Rough figures, taken from calculations and perturbed at random

We ran approximate HSE on the Hf-S pair (Hf_{Si}–S_{O}) in α-quartz SiO2 and found that its transition level below conduction band (+1/0) is 5.58 eV.